Estimates, from a fitted model

# ML-estimated highest phonon frequency ω_max [cm⁻¹]; ML-estimated atomic volume [Å^3]; ML-estimated heat of formation [eV/atom]
SnCl₄ | 400, 31.7, -1.07
Ba₃CaTi₄O₁₂ | 720, 12.48, -3.45
Y₇S₁₀ | 340, 23.5, -2.40
CsNb3 | 260, 27.2, 0.21
Ir₂₃Tm₆ | 230, 16.70, -0.48
MgNiPtO4 | 670, 10.74, -1.59
Nd2MgSnO6 | 670, 12.58, -3.15
ZrGd6Si6GeO25 | 1000, 12.53, -3.45
MgTeO₄ | 810, 10.98, -1.88
Ba₃ScCrO₆ | 620, 15.52, -3.12
IOF | 760, 17.62, -0.79
NaZr3CN5 | 1400, 12.81, -1.32
As₂Pd₃S₈ | 480, 22.2, -0.27
K₂SnF₄ | 410, 18.59, -2.73
Cl₈Ta₃ | 420, 22.9, -1.44
Cu₂As₁.₈₈P₀.₁₂O₇ | 1000, 12.21, -1.25
Sc₀.₈Cu₀.₂ | 230, 21.9, -0.16
Se₄C₅ | 1600, 21.0, 0.55
Li0.594Mn0.006Ge2As2 (R-3m) | 360, 22.4, -0.20
Ag3In(PO4)2 | 1100, 12.71, -1.74
cubic Nb₃P (#223) | 400, 16.19, -0.68
trigonal Na₉Ga₃P₈O₂₉ (#165) | 1200, 12.52, -2.54
Gd4Ti3P2O13 | 860, 12.43, -3.37
cubic Ba₀.₃Sr₀.₇S (#225) | 230, 28.9, -2.43
Rb₂MgSO₅ | 1200, 15.30, -2.30
CaSi(VO₄)₂ | 1100, 12.31, -2.79
CuS₂Br | 400, 22.7, -0.28
PbO₀.₃₇Se₀.₆₃ | 170, 25.1, -0.73
NaAlH₈O₇ | 3400, 8.60, -1.53
CeRh₄B₄ | 720, 11.94, -0.61
CsZn₂Br₅ | 260, 33.2, -1.41
ZnH₂ | 1800, 11.14, 0.04